crystal & symmetry & system & theory & remark & result \\
\hline
SnGe4O9 & C2 & - & ML-r2SCAN & - & static dielectric constant κ 20.6 \\
Sr2FeGe5Te3Ir5 & C2 & Va_Sr^0, Sr-rich & ML-r2SCAN & - & ΔEf 3.69 eV \\
Ba2Pa2O7 & P21 & (001) surface & ML-r2SCAN & - & VBM depth below vacuum 4.42 eV \\
CdAg2GeTe3Se & Cm & H_i, in the growth that favours it most & ML-r²SCAN+rVV10 with HSE06 band edges & further charges may be stable & formation energy with the Fermi level at midgap 1.46 eV \\